A fitted model's guesses for real and hypothetical materials:

* Sn3As4 [No. 62], temperature: 300: ML-DFT (r2SCAN) mean lattice thermal conductivity with one isotope of each element at 300 K by the Boltzmann equation in r2SCAN 6 W/(m K)
* Ca2(C2O4)F2·2H2O [C2/m], at 300 K: ML-DFT (r2SCAN) isotopically pure lattice thermal conductivity 4 W/(m K)
* NbSbO4 [No. 166]: ML-DFT (r2SCAN) mean lattice thermal conductivity with one isotope of each element at 300 K by the Boltzmann equation in r2SCAN 2.8 W/(m K)
* Ce2GeTe4 [No. 12]: ML-r2SCAN+rVV10 mean lattice thermal conductivity with one isotope of each element at 300 K by the Boltzmann equation in r2SCAN 0.8 W/(m K)
* CsBa7In2Sb6As [No. 1]: ML-DFT (r2SCAN) mean lattice thermal conductivity with one isotope of each element at 300 K by the Boltzmann equation in r2SCAN 0.6 W/(m K)
* HfZr2SnO8 [No. 11]: ML-DFT (r2SCAN) mean lattice thermal conductivity with one isotope of each element at 300 K by the Boltzmann equation in r2SCAN 8 W/(m K)
* K3Ca2RhO6 [No. 12], calculated at 300 K: ML-r2SCAN+U isotopically pure lattice thermal conductivity 5 W/(m K)
* CaGe(TlO3)2 [No. 148], temperature: 300: ML-DFT (r2SCAN) mean lattice thermal conductivity with one isotope of each element at 300 K by the Boltzmann equation in r2SCAN 5 W/(m K)
* NaGaO2 [No. 194]: ML-DFT (r2SCAN) mean lattice thermal conductivity with one isotope of each element at 300 K by the Boltzmann equation in r2SCAN 12 W/(m K)
* SrBr2 [No. 164], calculated at 300 K: ML-r2SCAN+rVV10 isotopically pure lattice thermal conductivity 2.1 W/(m K)
* SrLaCaPO6 [No. 7], calculated at 300 K: ML-DFT (r2SCAN) isotopically pure lattice thermal conductivity 2.5 W/(m K)
* Ca2Co2O5 [No. 4], calculated at 300 K: ML-r2SCAN+U isotopically pure lattice thermal conductivity 2.3 W/(m K)